| formula | space group | case | functional | result |
|---|---|---|---|---|
| TlBaVS4 | P21/m | - | ML-r²SCAN | average LTC at 300 K excluding isotope scattering, from r2SCAN Boltzmann transport calculations 0.44 W m⁻¹ K⁻¹ |
| Sr2AgCl6 | P21/c | 300 K | ML-r²SCAN+rVV10 | lattice thermal conductivity κl in the absence of isotopic disorder 0.78 W m⁻¹ K⁻¹ |
| Ba3MnF8 | I4/mmm | 300 K | ML-r²SCAN | lattice thermal conductivity κl in the absence of isotopic disorder 1.90 W m⁻¹ K⁻¹ |
| GeCl2 (germanium(II) chloride) | R-3m | 300 K | ML-r²SCAN+U+rVV10 | lattice thermal conductivity κl in the absence of isotopic disorder 1.52 W m⁻¹ K⁻¹ |
| Ag2SrO4 | I41/a | 300 K | ML-r²SCAN | lattice thermal conductivity κl in the absence of isotopic disorder 12.7 W m⁻¹ K⁻¹ |
| Cs4CaNi3F12 | R-3m | at 300 K | ML-r²SCAN+U | lattice thermal conductivity κl in the absence of isotopic disorder 1.79 W m⁻¹ K⁻¹ |
| LaRhMoO6 | P-1 | 300 K | ML-r²SCAN | lattice thermal conductivity κl in the absence of isotopic disorder 3.7 W m⁻¹ K⁻¹ |
| AgPt2P4 | P2/m | temperature: 300 | ML-r²SCAN | average LTC at 300 K excluding isotope scattering, from r2SCAN Boltzmann transport calculations 8.5 W m⁻¹ K⁻¹ |
| BaSrSiS4 | Pca21 | at 300 K | ML-r²SCAN+rVV10 | lattice thermal conductivity κl in the absence of isotopic disorder 0.74 W m⁻¹ K⁻¹ |
| In2TeS2 | I41md | 300 K | ML-r²SCAN | lattice thermal conductivity κl in the absence of isotopic disorder 1.70 W m⁻¹ K⁻¹ |
| Ca3In2N4 | C2/m | 300 K | ML-r²SCAN | lattice thermal conductivity κl in the absence of isotopic disorder 7.1 W m⁻¹ K⁻¹ |
| Si3ZrO8 | I-42m | 300 K | ML-r²SCAN | lattice thermal conductivity κl in the absence of isotopic disorder 7.9 W m⁻¹ K⁻¹ |
| La2Ta3Se8Mn2 | Pnnm | 300 K | ML-r²SCAN | lattice thermal conductivity κl in the absence of isotopic disorder 2.01 W m⁻¹ K⁻¹ |
| Ag2MnGeS4 | I-4 | temperature: 300 | ML-r²SCAN | average LTC at 300 K excluding isotope scattering, from r2SCAN Boltzmann transport calculations 0.64 W m⁻¹ K⁻¹ |
| CsSmHgS3 | Cmcm | - | ML-r²SCAN | average LTC at 300 K excluding isotope scattering, from r2SCAN Boltzmann transport calculations 1.04 W m⁻¹ K⁻¹ |
| Sr2GdRuO6 | C2/m | 300 K | ML-r²SCAN | lattice thermal conductivity κl in the absence of isotopic disorder 2.71 W m⁻¹ K⁻¹ |